Machine-learning estimates, not calculations

crystal & symmetry & case & functional & result \\
\hline
4H-SiC & - & C at a Si site paired with Ti at a C site & ML-HSE06 & reaction energy gain for C_Si(0) + Ti_C(+2) → C_Si–Ti_C(+2) 2.27 eV \\
HfO2 & Pca21 & single Zr atom replacing Hf immediately neighbouring one Ni atom in an interstitial position & ML-HSE06 & neutral-state association energy 0.12 eV \\
α-Al2O3 & - & Al substituting for O directly beside an interstitial Mn atom & ML-predicted HSE06 & defect-pair binding energy for Al_O(0) + Mn_i(+1) → Al_O–Mn_i(+1) 2.4 eV \\
MgO & Fm-3m & Ga on Mg's site next to Sc on Mg's site & surrogate HSE06 & association energy for Ga_Mg(+1) + Sc_Mg(+1) → Ga_Mg–Sc_Mg(+2) -0.41 eV \\
α-GaN & - & nearest-neighbour pair of the S_N substitutional defect and an empty Ga lattice site & ML-predicted HSE06 & neutral binding energy 4.02 eV \\
β-Si3N4 & - & Be_Si-H_i complex & estimated HSE06 & neutral-state association energy 4.87 eV \\
wurtzite ZnO & - & interstitial Li atom in the first coordination shell of a vacancy left by a missing O atom & ML-HSE06 & fixed-charge binding energy (q = +1) 0.1 eV \\
silicon & - & vacancy of Si next to interstitial Co & estimated HSE06 & binding energy of the neutral pair 2.11 eV \\
β-Ga2O3 & - & substitutional Ba on the Ga site in the first coordination shell of the O_i defect & estimated HSE06 & binding energy of the pair in charge state -1 0.6 eV \\
rutile SnO2 & P42/mnm & substitutional K on the Sn site with substitutional Li on the Sn site as its nearest neighbour & ML-predicted HSE06 & complex binding energy, K_Sn(0) + Li_Sn(0) → K_Sn–Li_Sn(0) 3.16 eV \\
wurtzite AlN & P63mc & complex of silver in place of one aluminum atom and substitutional tellurium on the nitrogen sublattice & surrogate HSE06 & equilibrium binding energy at mid-gap 1.83 eV \\
alpha-quartz SiO2 & P3221 & Ca-on-Si substitution paired with B occupying one Si site at nearest-neighbour distance & ML-HSE06 & charge-conserving binding energy for B_Si(-1) + Ca_Si(-2) → B_Si–Ca_Si(-3) -1.44 eV \\
cubic GaAs & - & nearest-neighbor pair of a Cu_i interstitial and a S_As substitution & ML-predicted HSE06 & E_B (neutral) 0.66 eV \\
InGaZnO4 & P2/m & aluminum on the gallium site paired with an antimony atom occupying a zinc site, an ordered alloy & ML-HSE06 & binding energy for all-neutral constituents 0.06 eV \\
cubic GaP & - & In_Ga-Cr_i complex & ML-predicted HSE06 & energy gain upon In_Ga(0) + Cr_i(+2) → In_Ga–Cr_i(+2) 0.08 eV \\